ML estimates for real and hypothetical materials (not calculations)

ML-HSE06 hybrid DFT gives AuBS₂ (space group No. 9) a predicted bandgap of 2.07 eV. ML-HSE06 hybrid DFT predicts that BiGaTiS5 (space group P4mm) has a predicted bandgap of 0.63 eV. ML-HSE06 hybrid DFT predicts that H₃I₃N₂ (space group No. 11) has a predicted bandgap of 1.40 eV. ML-HSE06 hybrid DFT gives Ba₂BeGa₄O₁₁Se (space group No. 4) a predicted bandgap of 5.13 eV. ML-HSE06 hybrid DFT gives H₁₅Mo₁₄N₃O₄Se (space group No. 2) a predicted bandgap of 0.98 eV. ML-DD-r2SCANH with spin-orbit coupling gives ordered Rb₀.₂₅K₀.₂₅Na₀.₅Li₃SiO₄ (space group No. 87) a predicted bandgap of 9.17 eV. ML-HSE06 hybrid DFT gives C6H14N2O2Ge (space group P-1) a predicted bandgap of 5.82 eV. ML-HSE06 hybrid DFT gives Bi₄Cu₃KO₃₂W₈ (space group No. 2) a predicted bandgap of 2.53 eV.